Estimates from a network trained on simulations for known or invented materials (not simulated directly)

We ran ML-r²SCAN on monoclinic HfO7Si2Zn (No. 5) and found that its polaron-renormalized electron effective mass is 0.7 m_0.
When Li3Sc2NbO6 (P-1) is calculated with ML-r2SCAN+U shifted to the HSE06 gap, the optical absorption edge at 1 μm⁻¹ (direct transitions only) is 1.9 eV.